About these data: all values are estimated by a machine-learned model of the named method and are neither calculated nor measured. Some random noise has been added.

The ML-predicted r2SCAN result for the interface segregation energy of an extra Li atom between lattice sites at the plane of contact between ScRu and Ge(001) (remark: an idealized interface) is -0.7 eV.
For a single Ga atom replacing Si at the interface of Ca on Si(111) (remark: an idealized interface), the dopant segregation energy (best interface site relative to the semiconductor interior, negative if the interface is preferred) at the ML-predicted r2SCAN level of theory is -1.02 eV.
Going by ML-predicted r2SCAN, the segregation energy for substitutional S in the interfacial region of NiSi2 (fluorite type)/Ge(110) (remark: an idealized interface) should be -1.6 eV.
With exchange and correlation described by ML-predicted r2SCAN, the interfacial dopant segregation energy for the Ru2Si/SiGe(001) interface with a substitutional Sb atom (remark: an idealized interface) is about -0.71 eV.
If you need the solute segregation energy (energy with the dopant at its preferred interface site less that with it in the semiconductor) for the Hf interstitial sitting between the CoSi2 film and the Si(111) surface (remark: an idealized interface), ML-predicted r2SCAN gives about -1.9 eV.
ML-predicted r2SCAN energy of segregation (dopant at the optimal interface site minus dopant in the semiconductor) for C at a site normally held by Si at the Zn/Si(111) interface (remark: an idealized interface): about -0.4 eV.
Based on ML-predicted r2SCAN, the segregation energy (dopant energy at the best interface site minus that inside the semiconductor) for an interstitial Mo atom at the junction of ZrSi2 and SiGe(110) (remark: an idealized interface) is estimated at about -2.1 eV.
Density functional theory with ML-predicted r2SCAN puts the interfacial segregation energy (energy at the preferred interface site, taking the semiconductor interior as zero) for the Mo interstitial at the interface between amorphous Si0.7Ge0.3O2 and Si(001) (remark: an idealized interface; a learned potential made the glass) at about 0.18 eV.
For an extra F atom between lattice sites in the interfacial region of HfAl3 (D023)/Ge(110) (remark: an idealized interface), the best-site segregation energy at the ML-predicted r2SCAN level of theory is about -1.6 eV.
ML-predicted r2SCAN | Ga substituting for Si at the interface of Mo2C on SiGe(001) (remark: an idealized interface) | segregation energy (negative when the best interface site is more stable than a site inside the semiconductor) | -1.2 eV
Going by ML-predicted r2SCAN, the best-site segregation energy (interface minus semiconductor interior) for the Al_Si substitutional defect at the Ti5Sn3 (relaxed from COD 1541129)/Si(001) interface (remark: an idealized interface) should be -1.2 eV.
For the interface segregation energy (referenced to the dopant inside the semiconductor, negative if the best interface site attracts it) of an interstitial Ag atom placed at the V3Si-on-SiGe(001) interface (remark: an idealized interface), ML-predicted r2SCAN yields -1.8 eV.
Note on an extra Cr atom between lattice sites located at the SiGe(110)/ScRh (relaxed from COD 2310892) boundary (remark: an idealized interface): segregation energy (minimum dopant energy over interface sites minus its energy within the semiconductor) with ML-predicted r2SCAN is -1.0 eV.
[ML-predicted r2SCAN] The best-site segregation energy (interface minus semiconductor interior) for an extra H atom between lattice sites at the boundary between SiGe(001) and a film of alpha-FeSi2 (remark: an idealized interface) is -1.4 eV.
